# Surrogate-model predictions for known or invented materials (not simulated directly)

[ML-DFT (r2SCAN)] Co2Pu [Fddd], Pu and Co on each other's sites, charge: 0: energy to exchange two nearby atoms = 1.93 eV
[ML-DFT (r2SCAN)] Nb3Au [Pm-3n], Au and Nb on each other's sites, charge: 0: energy to exchange two nearby atoms = 0.29 eV
[ML-DFT (r2SCAN)] Co₆Ge₅ [C2/m], one cobalt and one germanium atom with their lattice sites swapped, charge: 0: energy to exchange two nearby atoms = 1.32 eV
[ML-DFT (r2SCAN)] AlBiN₂ [Pna2₁], one aluminum and one bismuth atom with their lattice sites swapped, charge: 0: energy to exchange two nearby atoms = 2.77 eV
[ML-DFT (r2SCAN)] Ni2Ir4Sn2B [I4/mmm], Ni and Ir on each other's sites, charge: 0: energy to exchange two nearby atoms = 0.00 eV
[ML-r²SCAN+rVV10] GaFeNd₃Se₇ [P6₃], one gallium and one neodymium atom with their lattice sites swapped, charge: 0: energy to exchange two nearby atoms = 2.37 eV
[ML-DFT (r2SCAN)] In₃Li [Pm-3m], one indium and one lithium atom with their lattice sites swapped, charge: 0: energy to exchange two nearby atoms = 0.49 eV
[ML-DFT (r2SCAN)] HfIr2 [Cmmm], Hf and Ir on each other's sites, charge: 0: energy to exchange two nearby atoms = 2.63 eV
[ML-DFT (r2SCAN)] ScCo₃O₆ [C222], one cobalt and one scandium atom with their lattice sites swapped, charge: 0: energy to exchange two nearby atoms = 1.23 eV
[ML-DFT (r2SCAN)] Ti₃MgN₄ [Cmmm], one magnesium and one titanium atom with their lattice sites swapped, charge: 0: energy to exchange two nearby atoms = -0.14 eV
[ML-r²SCAN+rVV10] ordered Mg₀.₂Cd₀.₈S [P3m1], one magnesium and one sulfur atom with their lattice sites swapped, charge: 0: energy to exchange two nearby atoms = 5.60 eV
[ML-DFT (r2SCAN)] FeBa₃O₆ [R-3], one barium and one iron atom with their lattice sites swapped, charge: 0: energy to exchange two nearby atoms = 3.39 eV
[ML-DFT (r2SCAN)] Mn₄ZrB₂ [Cmmm], one boron and one zirconium atom with their lattice sites swapped, charge: 0: energy to exchange two nearby atoms = 5.61 eV
[ML-DFT (r2SCAN)] Ga₆Ca₄O₁₂Te [I-43m], one gallium and one calcium atom with their lattice sites swapped, charge: 0: energy to exchange two nearby atoms = 2.81 eV
[ML-r²SCAN+U] CuMgSrF₆ [P-31c], one magnesium and one copper atom with their lattice sites swapped, charge: 0: energy to exchange two nearby atoms = 0.16 eV
[ML-DFT (r2SCAN)] Ti₆Si₅ [Ibam], one silicon and one titanium atom with their lattice sites swapped, charge: 0: energy to exchange two nearby atoms = 3.60 eV
[ML-DFT (r2SCAN)] ordered Zr₀.₅Ti₀.₅Cr₂ [P-3m1], one zirconium and one chromium atom with their lattice sites swapped, charge: 0: energy to exchange two nearby atoms = 1.70 eV
[ML-DFT (r2SCAN)] O₃Si [P4₂/n], one silicon and one oxygen atom with their lattice sites swapped, charge: 0: energy to exchange two nearby atoms = 9.63 eV
[ML-DFT (r2SCAN)] Co₇Pd [Cm], one cobalt and one palladium atom with their lattice sites swapped, charge: 0: energy to exchange two nearby atoms = -0.18 eV
[ML-r²SCAN+rVV10] GaYBaS₄ [P2₁/m], one gallium and one barium atom with their lattice sites swapped, charge: 0: energy to exchange two nearby atoms = 3.48 eV
[ML-DFT (r2SCAN)] CuZrSi [Pnma], one copper and one silicon atom with their lattice sites swapped, charge: 0: energy to exchange two nearby atoms = 1.46 eV
[ML-DFT (r2SCAN)] MgSc₄B₄ON₂ [P3m1], one scandium and one boron atom with their lattice sites swapped, charge: 0: energy to exchange two nearby atoms = 6.31 eV
[ML-DFT (r2SCAN)] TiCu4ZnIn2 [P4/mmm], In and Cu on each other's sites, charge: 0: energy to exchange two nearby atoms = 0.93 eV
[ML-DFT (r2SCAN)] SnMnRh₂ [I4/mmm], one tin and one manganese atom with their lattice sites swapped, charge: 0: energy to exchange two nearby atoms = 0.89 eV